# Properties predicted by machine learning for materials that may not exist

Ra2SiS4 (space group Pnma)
functional: ML-r2SCAN+rVV10
remark: without LO-TO splitting
highest-frequency Γ mode without LO–TO splitting: 553 cm^-1

Au9Ir15Co8Zn12Ba6 (space group Pmm2)
functional: ML-r2SCAN
E_form: -0.28 eV atom⁻¹

AlxGa1−xSb (x = 0.875)/Hg0.5Zn0.25Mg0.25Se heterojunction, (001) orientation, at the in-plane lattice constant of InP
functional: ML-HSE06 + spin-orbit coupling
remark: this method failed a lab check
valence band offset E_v(first layer) − E_v(second layer): 1.16 eV

AlMoTi2 (space group Fm-3m)
functional: ML-HSE06
estimated band gap: 0.00 eV

InHgCs2Br4 (space group P2/m)
functional: ML-r2SCAN+rVV10
valence-band hole effective mass: 2.02 mₑ

Ir2V2GeSi (space group Pm)
functional: ML-r2SCAN
total (electronic + ionic) dielectric constant: 35.2

BaInSb (space group Pnma)
functional: ML-HSE06
estimated band gap: 0.00 eV

Y(0001) on top of baddeleyite-structured ZrO2(−111)
functional: ML-r2SCAN+rVV10
remark: this method failed a lab check
ideal work of separation (W_sep): 2.13 J/m2

Ba3RaO4 (221) surface (space group Pm-3m), from the bulk band edges
functional: ML-HSE06
ionisation energy: 3.38 eV

Ag5CsTe3 (space group P42/mnm), substitutional strontium on the silver site
functional: ML-r2SCAN+rVV10 with HSE06 band edges
remark: further charges may be stable
(+1/0) thermodynamic transition level above the valence band edge: 0.48 eV

V2Mg3O8 (space group P21/c), neutral vanadium vacancy, in the vanadium-rich limit
functional: ML-r2SCAN
E_f: 13.00 eV

Sr3Te4S5 (space group P-1)
functional: ML-r2SCAN+rVV10
K_0: 31.6 GPa

non-crystalline Si21As10Te69
functional: an ML model of a learned potential
density (d): 4.72 g/cm^3

LuFeSb2O8 (space group I-4m2)
functional: ML-r2SCAN+U
K_0: 181 GPa

Pb2BiZr4Hf4C6 (space group Amm2)
functional: ML-r2SCAN
electron-phonon resistivity at 300 K: 21.7 uOhm cm

YOF(01-12) with a hexagonal C(0001) overlayer, coincidence cell 2
functional: ML-r2SCAN+rVV10
remark: this method failed a lab check
separation work: 0.31 J/m2

Ir (space group P63/mmc), dilute Co impurity
functional: ML-r2SCAN
heat of solution with respect to the pure elemental solute: 0.01 eV

Rh6ZrSb3As (space group P-6m2)
functional: ML-r2SCAN
estimated band gap: 0.00 eV

non-crystalline Si0.72Y0.28O1.196N0.442
functional: an ML model of a learned potential
density (d): 3.37 g/cm^3

TiFeIrAl (space group F-43m)
functional: ML-r2SCAN
high-frequency dielectric constant ε_∞: 28.5

IrCo2Hf3 (201) surface (space group Cmmm)
functional: ML-r2SCAN+rVV10
γ_surf: 2.54 J/m2

GaAs0.375P0.625/In0.1875Al0.8125As0.6875Sb0.3125 on In0.125Al0.875Sb(001)
functional: ML-HSE06 + spin-orbit coupling
remark: this method failed a lab check
valence band offset E_v(first layer) − E_v(second layer): 0.24 eV

Sn3Mg2O8 (space group P63mc)
functional: ML-r2SCAN+U+rVV10
m_e*: 0.31 mₑ

Mg3ZnTe4 (space group P-43m), Nd on Mg's site
functional: ML-HSE06
remark: further charges may be stable; 4f levels left out
(+1/0) thermodynamic transition level above the valence band edge: 2.44 eV